MnMg₅Si₆O₁₈ (P1̄), at 300 K / ML-r2SCAN+U / ρc_v 2.46 MJ/(m³ K)
Sb₂NiMgSe₆ (R3), at 300 K / ML-r2SCAN+U / ρc_v 1.62 MJ/(m³ K)